| compound | space group | functional | elastic shear modulus [GPa] |
|---|---|---|---|
| Rb14RaMn2Cu12O16 | Pc | ML-r²SCAN+U | 11.8 |
| GeMgSi3Sr6 | P4/nmm | ML-r²SCAN+rVV10 | 25.3 |
| AuC2SbY4 | P-6m2 | ML-r²SCAN | 42.5 |
| Cd4MgSe5 | R3m | ML-r²SCAN | 15.4 |